Estimates, from a fitted model

For each compound: ML-estimated band gap [electronvolts]; ML-estimated CTE [10⁻⁶/K]; ML-estimated formation energy [eV per atom]; ML-estimated volume per atom [Å³]
GaN0.98As0.02: 3.04 3.8 -0.71 11.62
niobium platinum arsenide (Nb0.2Pt0.8As2): 0.57 8.7 -0.46 18.13
HfZnO3: 5.14 7.9 -3.00 11.45
CsCd0.3Mn0.7P: 0.91 22.5 -0.55 29.4
Ge1 K3 Se3 (P21/c): 2.54 27.4 -1.18 31.3
Y0.4Sb1.6Se3: 0.87 15.9 -0.59 27.0
manganese carbide (Mn15C26): 1.68 10.7 0.25 9.67
cesium lutetium zinc sulfide (CsLuZnS3): 3.34 18.9 -1.75 26.2
zinc manganese sulfide (Zn0.8Mn0.2S): 3.47 6.9 -1.03 20.2
Li0.08Cu1.92O4Se: 2.50 12.9 -0.91 12.84
Li1.54Cu0.46ZnSnS4: 2.09 11.6 -0.94 20.8
magnesium zinc tungsten oxide (Mg0.19Zn0.81WO4): 3.80 8.5 -2.20 11.21
Na2Ga2Ge0.97Si0.03S6: 3.31 13.9 -0.99 23.3
MgSnAs2: 1.11 4.8 -0.37 27.1
Ge0.2S0.3Pb0.7Se0.8: 1.05 15.9 -0.45 27.5
Nb2Zn3Te2O14: 3.45 7.2 -1.95 11.54
B3 Cs4 Li9 P10 Si2: 2.24 20.5 -0.62 21.0
Ge1 P1 Pd1: 0.84 10.9 -0.41 16.52
P6 Pd5 S22: 1.74 14.5 -0.32 23.0
lutetium gadolinium vanadium oxide (Lu0.17Gd0.83VO4): 3.70 4.6 -3.15 13.64
Ca0.3Sr0.7ZnSO: 3.63 11.6 -2.12 18.37
cesium rubidium palladium bromide (Cs1.98Rb0.02PdBr6): 1.58 43.7 -1.18 33.4
As1 H2 K1 O2: 4.30 31.7 -1.16 15.37
O4 Pt2 Si1: 2.22 6.4 -1.50 11.28
Be2GeBP4: 1.76 5.1 -0.39 15.18
P-6m2 RbPbCO3F: 4.32 21.0 -1.88 17.00
Zn3In2Se0.5S5.5: 2.81 7.9 -0.88 22.5
Na0.08Li1.92ZrTeO6: 4.06 11.7 -2.38 10.76
Bi1 Cs1 Ge2 O6: 3.61 11.0 -1.78 17.30
Na2SrSnSe0.8S3.2: 2.87 21.6 -1.35 24.9
Cs1 Fe1 O1 Se1: 1.28 19.3 -1.32 25.8
dysprosium yttrium oxide (Dy1.98Y0.02O3): 5.05 8.3 -3.88 15.09